To the reader: each result here is what a machine-learned model estimates the named functional would give, not a calculation or measurement. Some random noise has been added.

What does ML-predicted HSE06 hybrid DFT give for the complex binding energy (neutral defects, energy cost of separating the pair) of Nb on Ge's site next to interstitial Cu in diamond-cubic Ge (Fd-3m)? about 2.1 eV.
Here the relaxed separation energy per unit area for Ir(001) on Ni₂Si(210) (Co2Si type) with fluorine at a coverage of 0.62 ML between them (remark: this method has passed no lab check, and failed one on pairs that react) is given by ML-predicted r2SCAN+rVV10 as 1.6 J/m².
Our ML-predicted r2SCAN meta-GGA estimate of the segregation energy (dopant energy at the best interface site minus that inside the semiconductor) for the Te_Si substitutional defect at the interface that Si(100) forms with TaB₂ (remark: an idealized interface) is about -1.49 eV.
The ML-predicted r2SCAN+rVV10 value of the relaxed work of separation for a layer of Mo(110) on a substrate of Ti-terminated PbTiO₃(100) (tetragonal perovskite type) with 4.6 atoms/nm² of nitrogen sandwiched between them (remark: this method failed a lab check: a work of adhesion's change between two substrates) is about 1.3 J/m².
Our ML-predicted r2SCAN+rVV10 estimate of the relaxed work of separation for Pt(001) on Li₂O(110) (antifluorite type) with 7.9 atoms of chlorine per square nanometre between them (remark: this method failed a lab check: a work of adhesion's change between two substrates) is 0.9 J/m².
The short answer is that the ML-predicted HSE06 hybrid DFT binding energy E$_b$ (neutral pair from neutral constituents, positive means attraction) for lanthanum-site vanadium complexed with oxygen-site tellurium in hexagonal La$_2$O$_3$ is about 1.14 eV.
